Surrogate-model predictions

crystal, theory, remark, result
cubic YMg (110) on L12 NbRh3 (111), surrogate r2SCAN+rVV10, -, interface separation energy 3.6 J/m2
fcc Rh (110) on tetragonal MnF2 (100), surrogate r2SCAN+rVV10, this method failed a lab check: work of separation, interface separation energy 0.9 J/m2
La(001) on BN(110) (zinc blende structure), surrogate r2SCAN+rVV10, this method failed its lab check, work of interfacial separation per unit area 1.7 J/m2
cubic FeNi3 (100) on hexagonal TiSe (10-10), surrogate r2SCAN+rVV10, -, interface separation energy 3.3 J/m2
R-3 CaSnO3(10-14) on P-4m2 HgCdTe2(100) [zincblende (110)], surrogate r2SCAN+rVV10, -, interface separation energy 0.6 J/m2
tetragonal MoSi2 (001) on orthorhombic antiperovskite Sr3SiO (010), surrogate r2SCAN+rVV10, this method failed a lab check: work of separation, interface separation energy 1.8 J/m2
CsCl-type YbIn (111) on rhombohedral Bi2Se3 (0001), surrogate r2SCAN+rVV10, this method failed a lab check: work of separation, interface separation energy 1 J/m2
Pm-3m LaSn3(100) on F-43m BN(110), surrogate r2SCAN+rVV10, this method failed a lab check: work of separation, interface separation energy 1.1 J/m2
Fm-3m Ag(100) on I4/mcm Hf2Si(001), surrogate r2SCAN+rVV10, -, interface separation energy 3.3 J/m2
L12 ScRh3 (100) on tetragonal FePt (100), surrogate r2SCAN+rVV10, -, interface separation energy 5 J/m2
trigonal MgO2H2 (0001) on orthorhombic KAuO2 (001), surrogate r2SCAN+rVV10, -, interface separation energy 0.3 J/m2
CsCl-type NdCd (100) on tetragonal ThOTe (001), surrogate r2SCAN+rVV10, this method failed a lab check: work of separation, interface separation energy 1.3 J/m2
cubic SiC2N4 (110) on hexagonal TlInS2 (0001), surrogate r2SCAN+rVV10, -, interface separation energy 0.2 J/m2
trigonal HfTe2 (0001) on tetragonal YPO4 (100), surrogate r2SCAN+rVV10, this method failed a lab check: work of separation, interface separation energy 0.3 J/m2
Pm-3m TbHg(111) on Fm-3m NaI(110), surrogate r2SCAN+rVV10, this method failed a lab check: work of separation, interface separation energy 0.7 J/m2
Cd (0001)/SrO-terminated SrTiO3 (001) (cubic perovskite type), surrogate r2SCAN+rVV10, this method failed a lab check: a work of adhesion's change between two substrates, work of interfacial separation per unit area 0.6 J/m2